ML-r2SCAN+rVV10 predicts that the (10-10) surface of AsBaLi (space group P63/mmc) has an ionization potential (IP) of 3.13 eV.
ML-r2SCAN predicts that the (011) surface of K2O12Te3Th (space group Pnma) has an ionization potential (IP) of 5.57 eV.
ML-r2SCAN+U predicts that the (0001) surface of MgMnO3 (space group R-3) has an ionization potential (IP) of 5.90 eV.
ML-r2SCAN gives the (121) surface of Ga2HfO12Sr4W (space group P4/m) an ionization potential (IP) of 6.02 eV.
ML-PBEsol predicts that the (11-1) surface of AgCsTe2 (space group C2/m) has an ionization potential (IP) of 3.95 eV.
ML-r2SCAN gives the (100) surface of Ag2CdSnSe2S2 (space group C2) an ionization potential (IP) of 5.45 eV.
ML-r2SCAN predicts that the (110) surface of Zn3As2S8 (space group I-4m2) has an ionization potential (IP) of 6.25 eV.
ML-r2SCAN predicts that the (100) surface of Ba2P6O17 (space group P21) has an ionization potential (IP) of 7.56 eV.
ML-r2SCAN gives the (110) surface of GaO6TaTi (space group P-421m) an ionization potential (IP) of 7.91 eV.
ML-r2SCAN+U+rVV10 gives the (10-2) surface of Co9Na7O18 (space group P-1) an ionization potential (IP) of 4.39 eV.
ML-r2SCAN predicts that the (201) surface of O4RaSc2 (space group Pnma) has an ionization potential (IP) of 4.52 eV.
ML-r2SCAN predicts that the (001) surface of Nd2O8Pb2SrTh (space group P4/mmm) (remark: 4f levels left out) has an ionization potential (IP) of 4.61 eV.